Within ML-r²SCAN+rVV10 with HSE06 band edges, a cubic Pt (111) contact to rhombohedral BaTiO3 (11-20) (remark: this method failed a lab check) is found to have an electron barrier of 0.77 eV.

a cubic MgO (100)/cubic ZnFe2O4 (100) stack was studied in ML-r²SCAN+rVV10 with HSE06 band edges, where its valence offset (film less substrate) equals 0.31 eV.

BiSbTe3 (2L) was studied in ML-r²SCAN+rVV10 (remark: this method failed a lab check), where its work of separation equals 0.308 J/m².

Within ML-r²SCAN+rVV10, amorphous Al42Zn33Sn25 oxide (remark: a learned potential made the glass) is found to have a Young's modulus of 127 GPa.

the interface of β-(AlxGa1−x)2O3 (x = 0.125) with β-Al1.25In0.25Ga0.5O3, (010) orientation, at the in-plane lattice constant of β-Al1.25In0.5Ga0.25O3 was studied in an ML model of a dielectric-dependent hybrid + spin-orbit coupling (remark: this method failed a lab check), where its hole barrier from the first layer into the second equals 0.19 eV.

Within ML-HSE, substitutional carbon on the arsenic site in Sr3As4 (Fdd2) (remark: further charges may be stable) is found to have a transition level above valence band (0/-1) of 1.00 eV.

PHF4 (P21/c) was studied in ML-r²SCAN+rVV10, where its hole mass equals 8.5 m_e.

Within ML-r²SCAN+rVV10 with HSE06 band edges, Os(0001) on ZnF2(100) (rutile structure) is found to have an electron barrier of 2.23 eV.

Within ML-r²SCAN+rVV10, the (11-24) surface of KCuSe (P63/mmc) is found to have an ionization energy of 3.25 eV.

Al2Zn2Sn2Ru (Pmmn) was studied in ML-r²SCAN, where its energy of formation equals -0.15 eV/atom.

A neutral gadolinium vacancy in Gd2TiV5O15 (Cmcm) (in the gadolinium-rich limit) was studied in ML-r²SCAN+U, where its defect formation energy equals 9.52 eV.

Within ML-r²SCAN+D3, a-As77Se23 (remark: a learned potential made the glass) is found to have a predicted gap without tail states of 1.37 eV.

Within ML-r²SCAN, BaCaGe (Pnma) is found to have an electronic permittivity by r2SCAN of 14.3.

a (013)-oriented (C2O)(SeO2F2)3 surface (P1) was studied in ML-r²SCAN+rVV10, where its surface energy equals 0.16 J/m2.

Within an ML model of a learned potential, amorphous Ta42Sb35La23 oxide is found to have a density of 5.93 g/cm³.

a (001)-oriented CuBe2GaSe4 surface (I-42m) (from the bulk band edges) was studied in ML-HSE, where its ionization energy equals 5.54 eV.

orthorhombic Cu2HgSiSe4 (110)/monoclinic PbTi3O7 (101) was studied in ML-r²SCAN+rVV10 (remark: this method failed a lab check), where its work of separation equals 0.42 J/m².

Within ML-GGA-PBEsol, NaCaNiH6 (F-43m) is found to have a phonon-limited resistivity at 300 K of 10.8 μΩ cm.

Within ML-r²SCAN, a neutral Pt vacancy in Y2Pd4PtSi3 (P-4m2) (Pt-rich) is found to have a defect formation energy of 1.44 eV.

Within ML-r²SCAN with HSE06 band edges, substitutional phosphorus on the sulfur site in La2EuTe2S2 (P1) (remark: further charges may be stable) is found to have a transition level above valence band (0/-1) of 0.48 eV.

Within ML-r²SCAN+rVV10, Ba2Sr2CoCu2Si (R3m) is found to have a plasma frequency of 2.14 eV.

Within ML-HSE, C6H9N15O4 (P-1) is found to have a predicted band gap of 3.24 eV.

Within ML-r²SCAN and HSE06, KCu3F8 (C2/m) is found to have a static permittivity of 6.29.

Within ML-r²SCAN+rVV10, LiCuZnIn2Te5 (P1) is found to have a predicted band gap of 1.11 eV.

a (010)-oriented LiScI4 surface (C2/m) (from the bulk band edges) was studied in ML-r²SCAN+rVV10, where its ionization energy equals 6.29 eV.

orthorhombic BiTi8O7 (010)/rhombohedral Al2O3 (01-12) was studied in ML-r²SCAN+rVV10 (remark: this method failed a lab check), where its work of separation equals 1.55 J/m².

Within ML-DD-RSH-CAM, substitutional lead on the bismuth site in Bi2MnTe4 (R-3m) (remark: further charges may be stable) is found to have a transition level above valence band (+1/0) of 0.03 eV.

Cr (110) bonded to Ta-terminated Ta2B (001) was studied in ML-r²SCAN+rVV10 (remark: this method failed a lab check), where its work of separation equals 4.64 J/m².

Within ML-HSE, interstitial Na in Cs4Na2MgSbPb9 (C2/m) (remark: further charges may be stable) is found to have a transition level above valence band (+1/0) of 0.57 eV.

Fe2BiGe (P6mm) was studied in ML-r²SCAN, where its energy of formation equals 0.17 eV/atom.

Within ML-r²SCAN, TaFeNi3Au (Imma) is found to have an energy of formation of -0.14 eV/atom.

Pr3TaO7 (I4/m) was studied in ML-HSE (remark: 4f levels left out), where its predicted band gap equals 5.09 eV.